crystal; space group; functional; birefringence at long wavelengths
Br3ClPdTl2; Amm2; ML-r²SCAN shifted to the HSE06 gap+SOC; 0.20
F3HgNa; Pnma; ML-r²SCAN shifted to the HSE06 gap; 0.023